Rough figures, taken from calculations and perturbed at random

Within approximate HSE06, N on O's site next to N on O's site in HfO2 (space group Pca21) is found to have a pair binding energy for (N_O-N_O)^{2+} formed from N_O^{+} + N_O^{+} (energy cost of separating the pair) of 3.04 eV.